Machine-learning estimates, not calculations

Formula; Method; Remark; W_sep [J/m2]
P-62m TaN(10-10) on Pca21 HfO2(110); estimated r²SCAN+rVV10; this method failed a lab check: work of separation; 3.56
calcium oxide (100)/Sr₂ZnN₂(110) stack; estimated r²SCAN+rVV10; -; 0.58
iridium(111) deposited on ruthenium diboride (210) (ruthenium diboride structure); estimated r²SCAN+rVV10; this method has passed no lab check, and failed one on pairs that react; 4.1
trititanium aluminide (101̄0)/ruthenium(0001) stack; estimated r²SCAN+rVV10; -; 5.15
Hf₅Te₄(110)/titanium dioxide (100) (P4₂/mnm) stack; estimated r²SCAN+rVV10; this method failed a lab check: work of separation; 1.05
Im-3m Mo(100) on Pm-3m MgAg(100); estimated r²SCAN+rVV10; -; 3.6
platinum(111) deposited on bismuth oxychloride (001) (matlockite structure); estimated r²SCAN+rVV10; this method failed a lab check: a work of adhesion's change between two substrates; 0.47
P21/c Pt5Se4(001) on Fm-3m LaMg3(110); estimated r²SCAN+rVV10; -; 2.43
I4/mmm NbGa3(112) on P6/mmm BaAg5(11-21); estimated r²SCAN+rVV10; -; 1.98
thorium dioxide (111)/ScAlN₂(010) [wurtzite (10-10)] stack; estimated r²SCAN+rVV10; -; 1.22
tantalum phosphide (001)/CZTS(100) stack; estimated r²SCAN+rVV10; this method failed a lab check: work of separation; 2.6
titanium(0001)/calcium metaantimonate (112̄0) stack; estimated r²SCAN+rVV10; this method failed a lab check: work of separation; 5.77
Ba₂ZnBi₂(010)/strontium yttrium oxide (001) stack; estimated r²SCAN+rVV10; -; 0.72
Fd-3m LiZn(111) on Fm-3m Pd(111); estimated r²SCAN+rVV10; -; 2.96
HoRh(110)/magnesium molybdate (110) stack; estimated r²SCAN+rVV10; this method failed a lab check: work of separation; 1.31
Pmmn Ag3Sn(001) on Cmce LaOS(110); estimated r²SCAN+rVV10; this method failed a lab check: work of separation; 0.71
Fd-3m SrPd2(111) on R-3m PdCoO2(0001); estimated r²SCAN+rVV10; -; 3.3
Co₂FeAl(111)/indium monoselenide (0001) (P6₃/mmc) stack; estimated r²SCAN+rVV10; this method failed a lab check: work of separation; 1.46
vanadium dihydride (110)/Cs₂HgO₂(101) stack; estimated r²SCAN+rVV10; this method failed a lab check: work of separation; 0.32
Pnma PtGe(011) on R-3m NiCl2(0001); estimated r²SCAN+rVV10; this method failed a lab check: work of separation; 0.3
Nb₃Al₂C(110)/BaAgSb(101̄0) stack; estimated r²SCAN+rVV10; this method failed a lab check: work of separation; 1.6
Fmmm Cs2P3(001) on P-6m2 InSe(0001); estimated r²SCAN+rVV10; -; 0.23
Hf₃Te₂(001)/silica(001) (P4₁2₁2) stack; estimated r²SCAN+rVV10; this method failed a lab check: work of separation; 0.54
aluminum diboride (0001)/LaZn₅(0001) stack; estimated r²SCAN+rVV10; -; 2.66